Machine-learning estimates for materials that may not exist.

Calculations on rhenium on the arsenic site (ReAs) in Cs₃BAs₂ in C2/c, no. 15 with ML-DFT-HSE06 (remark: further charges may be stable) yield a charge-state transition level (0/-1) referenced to the VBM of 1.57 eV.